Within ML-r²SCAN, GeAg3 (Pm-3m) is found to have an E_f of 0.19 eV atom⁻¹.
the (2 0 1) Ge₂MgTa surface (P4/nmm, no. 129) was studied in ML-r²SCAN, where its CH₃ adsorption energy (r2SCAN) equals 0.22 eV.
Y₃AsSO₃·7H₂O (P2₁, no. 4) was studied in ML-HSE, where its predicted band gap equals 5.00 eV.
the (1 0 0) Cu₅PdPt₆ surface (P2/m, no. 10) was studied in ML-RPBE, where its adsorption energy of atomic hydrogen at the GGA-RPBE level equals -0.41 eV.
non-crystalline (TiO₂)₀.₈₂₄(La₂O₃)₀.₁₇₆ was studied in ML-r²SCAN+rVV10 (remark: a learned potential made the glass), where its formation energy E_f equals -3.51 eV atom⁻¹.
Within ML-r²SCAN+rVV10, the (0 0 1) Br₄Cs₂Hg surface (Pnma, no. 62) is found to have a surface formation energy of 0.18 J/m².
Within ML-r²SCAN+rVV10, the (011̄1) Mo₂Nb surface (P3̄m1, no. 164) is found to have a work function φ of 4.28 eV.
In diffusing interstitially in Al₃As₁₀B₃In₄ (P2₁, no. 4) (ion charge: 2, path: the easiest) was studied in ML-HSE06 on a learned potential's paths, where its diffusion energy barrier equals 0.65 eV.
two-layer SnCl₂ was studied in ML-r²SCAN+rVV10 (remark: this method failed a lab check), where its W_sep equals 0.247 J/m².
Within ML-r²SCAN, monoclinic HO₂Tb is found to have a rigidity modulus of 55 GPa.
Within ML-r²SCAN+rVV10, amorphous Sn62Zn27Mg11 oxide (remark: a learned potential made the glass) is found to have an elastic modulus of 122 GPa.
P63/mmc Mg(0001) on C2/m NbAs2(10-1) was studied in ML-r²SCAN+rVV10 (remark: this method failed a lab check), where its ideal work of separation equals 1.50 J/m².
cubic LiZn (100) on a trigonal La₂O₂S (0001) substrate was studied in ML-r²SCAN+rVV10 with HSE06 band edges (remark: this method failed a lab check), where its electron injection barrier equals 0.81 eV.
Within ML-HSE, a Se-on-vanadium antisite defect (Se_V) in AuSe₂V (P6₃/mmc, no. 194) (remark: further charges may be stable) is found to have an E(0/-) - E_VBM of 0.71 eV.
Within ML-HSE06 + spin-orbit coupling, an Al₀.₃₁₂₅Ga₀.₆₈₇₅As₀.₈₇₅Sb₀.₁₂₅/AlP heterostructure (substrate: Ge(110)) (remark: this method failed a lab check) is found to have a CBO (AlP relative to Al₀.₃₁₂₅Ga₀.₆₈₇₅As₀.₈₇₅Sb₀.₁₂₅) of -0.44 eV.
Within ML-r²SCAN, NaPd9S16 (P-3m1) is found to have a predicted band gap of 0.00 eV.